The following values are all machine-learning estimates of the named functional's results, rather than calculations or measurements. Some random noise has been added.

ML-r2SCAN puts the segregation energy (minimum dopant energy over interface sites minus its energy within the semiconductor) for an interface between VRh3 and SiGe(001) containing the Bi-on-Si substitution (remark: an idealized interface) at -1.4 eV.
Property: interface segregation energy; system: substitutional Ga in the interfacial region of PdSi/Si(110) (remark: an idealized interface); ML-r2SCAN value: -1.1 eV.
Note that the ML-r2SCAN interface segregation energy for the BaGe/Si(111) heterointerface hosting Ga substituting for Si (remark: an idealized interface) is -0.95 eV.
In the ML-HSE06 description of the nearest-neighbour pair of the P-on-Y substitution and Se on the O sublattice in bixbyite Y2O3, the defect binding energy (pair and separate parts all uncharged, positive means bound) is 1.27 eV.
Evaluating the interfacial work of separation (both surfaces relaxed, impurity retained by the one that binds it more strongly) for the Pt(111)/rutile-type RuO2(110) junction incorporating a sheet density of 7.7e14 F atoms per cm² (remark: not checked against measurements) with ML-r2SCAN gives about 0.9 J/m².
Modelling the interface between Cu(111) and Fe2P-type Pd2Si(10-11) containing 9.4 atoms/nm² of Al (remark: not checked against measurements) with ML-r2SCAN, one finds that the film-substrate work of separation (including relaxation, with the impurity remaining on the surface where it is more stable) is 2.40 J/m².
